Machine-learning estimates for real and hypothetical materials (not calculations):

compound & theory & unrelaxed work of separation [J/m²] \\
\hline
Fe(100)–ML MoSSe (S side down) interface & ML-r2SCAN+rVV10 & 1.83 \\
monolayer PdSe2 on Cu(111) & ML-r2SCAN+rVV10 & 1.87 \\
Cr(110)–ML WS2 interface & ML-r2SCAN+rVV10 & 1.73 \\
monolayer GaTe on W(111) & ML-r2SCAN+rVV10 & 3.29 \\
Ag(111)–ML ZrS2 interface & ML-r2SCAN+rVV10 & 0.85 \\
Mo(111)–ML ZrSe3 interface & ML-r2SCAN+rVV10 & 3.75 \\
PdBi2–ML arsenene interface & ML-r2SCAN+rVV10 & 0.32 \\
TaC(100)–ML BiOI interface & ML-r2SCAN+rVV10 & 0.48 \\
Au(111)–ML WSSe (Se side down) interface & ML-r2SCAN+rVV10 & 0.60 \\
monolayer PdS2 on Sn(101) & ML-r2SCAN+rVV10 & 0.43 \\
Zn(0001)–ML WSSe (S side down) interface & ML-r2SCAN+rVV10 & 0.45 \\
Rh(100)–ML WS2 interface & ML-r2SCAN+rVV10 & 1.66 \\